Rough figures, taken from calculations and perturbed at random.

Modelling a PdZr electrode on amorphous HfO2 (remark: a learned potential made the glass) with approximate r2SCAN, one finds that the unrelaxed work of adhesion is 3.01 J m⁻².
For a Mg0.625Zn0.375Te/MgTe0.4375Se0.5625 heterostructure grown on MgSe0.5625Te0.4375(001), we find the approximate HSE06 with spin–orbit coupling CBO (MgSe0.5625Te0.4375 − Zn0.375Mg0.625Te) to be -0.47 eV.
For reference, the approximate HSE06 metastable transition level ε(0/+) measured down from the CBM for a v_{P} center in cubic InP (F-43m, No. 216) is 0.47 eV.
The approximate HSE06 with spin–orbit coupling functional places the VBO (MgSe0.75Te0.25 − ZnSe0.6875Te0.3125) for a MgTe0.25Se0.75/ZnTe0.3125Se0.6875 heterostructure grown on InP(001) at about -0.52 eV.
In approximate HSE06, the binding energy of the complex (isolated defects minus complex) for neutral defects associated with the O_{N}–Al_{Ga} complex in alpha-GaN is -0.04 eV.
